Compound & Space group & Method & Remark & Highest Γ-point phonon frequency [cm^-1] \\
\hline
Tl(ClO3)3 & R-3 & ML-r2SCAN+rVV10 & without LO-TO splitting & 1154 \\
SrAu2Ti2 & I4/mmm & ML-r²SCAN & without LO-TO splitting & 230 \\
sodium iron arsenide (NaFeAs) & P4/nmm & ML-r²SCAN & without LO-TO splitting & 259 \\
CaPF5 & P21/c & ML-r²SCAN & without LO-TO splitting & 771 \\
VGaCuAsO7 & C2/c & ML-r2SCAN+U & without LO-TO splitting & 820 \\
Li3Fe(O2)4 & I-42m & ML-r²SCAN & without LO-TO splitting & 960 \\
MgTi5Al3Co9 & Imma & ML-r²SCAN & without LO-TO splitting & 381 \\
Y8BTe4Au2Se4 & R-3m & ML-r2SCAN+rVV10 & without LO-TO splitting & 351 \\
Ca7Al2Ni6As6Pd4 & Amm2 & ML-r²SCAN & without LO-TO splitting & 334 \\
V2P5Ir3S20 & C2/m & ML-r2SCAN+rVV10 & without LO-TO splitting & 629 \\
Cd3Te2S & Imm2 & ML-r2SCAN+rVV10 & without LO-TO splitting & 265 \\
Cu2SnSiSe4 & P3121 & ML-r2SCANh & without LO-TO splitting & 428 \\
InGa4 & I4/mmm & ML-r²SCAN & without LO-TO splitting & 220 \\
Mo2O4(V2O7) & Pnma & ML-r2SCAN+U & without LO-TO splitting & 1103 \\
CeHf3Th2S18 & C2/m & ML-r2SCAN+rVV10 & without LO-TO splitting & 531 \\
Na3Re3Si2PbO18 & Pmma & ML-r²SCAN & without LO-TO splitting & 1115 \\
Rb2Hg4TeI8 & I4/m & ML-HSEsol & without LO-TO splitting & 181 \\
BaGa2GeS6 & C2/c & ML-HSEsol & without LO-TO splitting & 456 \\
In2Bi2IrRuO12 & P-31c & ML-r²SCAN & without LO-TO splitting & 659 \\
NaLiTa2N4 & I-42d & ML-r²SCAN & without LO-TO splitting & 921 \\
Mg4Ta8Be2InB9 & I4/mmm & ML-r²SCAN & without LO-TO splitting & 776 \\
ZnCo2Se4 & Fd-3m & ML-r²SCAN & without LO-TO splitting & 306 \\
Ba6SeS5 & C2/m & ML-r2SCAN+rVV10 & without LO-TO splitting & 212 \\
Li2BeGeS4 & Pc & ML-r²SCAN & without LO-TO splitting & 529 \\